Properties predicted by machine learning for real and hypothetical materials.

Task: estimate the ML-r2SCAN result for an Au₃Ac/amorphous Al₂O₃ stack (remark: a learned potential made the glass).
Answer: rigid work of separation 1.61 J m-2

Q: What does ML-r2SCAN give for a NiPd/amorphous HfO₂ stack, interfacial oxygen 4.5 nm⁻² (remark: a learned potential made the glass)?
A: The rigid work of separation is 2.32 J m-2.

Q: What does ML-r2SCAN give for a crystalline MoW/amorphous Al₂O₃ stack, interfacial oxygen 2 nm⁻² (remark: a learned potential made the glass)?
A: The rigid work of separation is 1.96 J m-2.

Task: estimate the ML-r2SCAN result for a crystalline CrTa/amorphous ZrO₂ stack, interfacial oxygen 7 nm⁻² (remark: a learned potential made the glass).
Answer: rigid work of separation 2.93 J m-2